Machine-learning estimates for materials that may not exist (not calculations).

[ML-r²SCAN] CdSrB8O14 [Pmn21]: formation energy from the elements = -2.60 eV per atom
[ML-r2SCAN+rVV10] Cs2SbBr5 [Pnma]: formation energy from the elements = -1.45 eV per atom
[ML-r²SCAN] Sn3Co2 [C2/c]: formation energy from the elements = 0.12 eV per atom
[ML-r²SCAN] Se3Pt2 [P-3m1]: formation energy from the elements = -0.35 eV per atom
[ML-r²SCAN] Ta3KS6 [P-62m]: formation energy from the elements = -1.37 eV per atom
[ML-r²SCAN] Y4Sc5Ga8Si2 [P-3m1]: formation energy from the elements = -0.71 eV per atom
[ML-r2SCAN+rVV10] WPtHf8K2Se19 [P-1]: formation energy from the elements = -1.38 eV per atom
[ML-r²SCAN] OsLa7Br12 [R-3]: formation energy from the elements = -1.91 eV per atom
[ML-r2SCAN0] Pd8Mg7BaF48 [R-3]: formation energy from the elements = -2.44 eV per atom
[ML-r²SCAN] YMg3As8Pd4Pt4 [C2/m]: formation energy from the elements = -0.66 eV per atom
[ML-r²SCAN] Ag3Au2 [Immm]: formation energy from the elements = -0.05 eV per atom
[ML-optB86b-vdW] TaWO2Cl4 [Cm]: formation energy from the elements = -1.74 eV per atom
[ML-r2SCAN+rVV10] AcH10C5S5N11 [P-1]: formation energy from the elements = -0.19 eV per atom
[ML-r²SCAN] Cu2Y8S [C2/m]: formation energy from the elements = -0.42 eV per atom
[ML-HSE06] AlK2HF4 [P4/mmm]: formation energy from the elements = -2.77 eV per atom
[ML-r²SCAN] Zn3Be2TeS4 [P21]: formation energy from the elements = -0.93 eV per atom
[ML-r²SCAN] OsMnK2Cs3O8 [Pc]: formation energy from the elements = -1.70 eV per atom
[ML-r2SCANh] Cu6Sb2PAu3Se12 [P-1]: formation energy from the elements = -0.19 eV per atom
[ML-r²SCAN] Fe2Zn3GeO8 [Aem2]: formation energy from the elements = -1.68 eV per atom
[ML-r²SCAN] SnBi2BaS6 [P-3]: formation energy from the elements = -0.83 eV per atom
[ML-r2SCAN+rVV10] Ga4La3Ge4 [R32]: formation energy from the elements = -0.68 eV per atom
[ML-r²SCAN] InPd23Co8 [P4/mmm]: formation energy from the elements = -0.06 eV per atom
[ML-r2SCAN+U+rVV10] Fe8Mn4O15F9 [R3]: formation energy from the elements = -2.05 eV per atom
[ML-r²SCAN] Y8Ta5Sr [P4/m]: formation energy from the elements = 0.17 eV per atom
[ML-r2SCAN+rVV10] Tl3Dy2UZn6 [C2/m]: formation energy from the elements = -0.25 eV per atom
[ML-r²SCAN] Mg2AlV2Zn2N7 [P-1]: formation energy from the elements = -0.93 eV per atom
[ML-r2SCAN+rVV10] Mg2SrAs2 [I4/mmm]: formation energy from the elements = -1.06 eV per atom
[ML-HSE06] CuBa2H2O2 [I4/mmm]: formation energy from the elements = -1.38 eV per atom
[ML-r²SCAN] AuRbSe [P1]: formation energy from the elements = -0.82 eV per atom
[ML-r²SCAN] Au2IrZn6 [P-3m1]: formation energy from the elements = -0.17 eV per atom
[ML-r²SCAN] La6Ni5Sn4IrPd2 [P4/nmm]: formation energy from the elements = -0.68 eV per atom
[ML-r²SCAN] CaCuAl3 [I4mm]: formation energy from the elements = -0.32 eV per atom